Properties predicted by machine learning for possibly hypothetical materials

* Y5ZrAg4 (P4/mmm, No. 123): ML-r²SCAN estimated band-gap energy 0.00 eV
* InGaAs (In content 31.25%)–In0.9375Al0.0625As0.4375P0.5625 heterointerface, (001) orientation, at the in-plane lattice constant of InP: ML-HSE06 + spin-orbit coupling (remark: this method failed a lab check) valence band lineup (In0.3125Ga0.6875As measured from In0.9375Al0.0625As0.4375P0.5625) 0.28 eV